Within ML-DFT (r2SCAN), the neutral Si vacancy in BeMo5Si (P4/mmm) (Si-rich) is found to have a defect formation enthalpy ΔHf of 3.43 eV.

Within ML-r²SCAN+rVV10, a neutral Te vacancy in Al2Te5 (C2/m) (Te-rich) is found to have a defect formation enthalpy ΔHf of 1.40 eV.